Estimates from a network trained on simulations.

Formula; Space group; Functional; Remark; Result
Ti3W2 (110) surface; I4/mmm, no. 139; ML-r2SCAN; -; work function φ 4.59 eV
Pt3Sn(111) in contact with HfGeO4(112); -; ML-r2SCAN+rVV10; this method failed a lab check; ideal work of separation (W_sep) 1.62 J/m2
Ca5Pd; Pnma, no. 62; ML-r2SCAN; -; formation enthalpy -0.27 eV per atom
Ga0.875In0.125As/In0.5625Al0.4375As0.5625P0.4375, coherently strained to (001)-oriented GaAs; -; ML-HSE06 + spin-orbit coupling; this method failed a lab check; valence band discontinuity ΔEv (positive if higher in In0.125Ga0.875As) 0.35 eV
gallium(III) sulfide; P6122, no. 178; ML-r2SCAN; without LO-TO splitting; highest phonon wavenumber at q = 0 (without LO–TO splitting) 415 1/cm
tetragonal Ni3P(100) on a tetragonal HgI2(001) substrate, lattice match 2; -; ML-r2SCAN+rVV10; this method failed a lab check; separation work 0.89 J/m2
La2Mg3 (010) surface; Cmcm, no. 63; ML-r2SCAN; -; γ_surf 0.72 J/m2
I dissolved in Cu at 850 K; -; ML-r2SCAN; -; intergranular segregation free energy -1.26 eV
Pb2NpO5; C2/m; ML-r2SCAN+U; -; formation enthalpy -2.14 eV per atom
Er3Cu3Sb4; I-43d; ML-r2SCAN, quasi-harmonic to first order; -; average linear CTE at 300 K (r2SCAN) 13.9 ppm/°C
La3AmO7; Cmcm, no. 63; ML-HSE06; -; high-frequency dielectric constant 4.46
Nb3Mg3Si2; R3m, no. 160; ML-r2SCAN; -; B0 102 GPa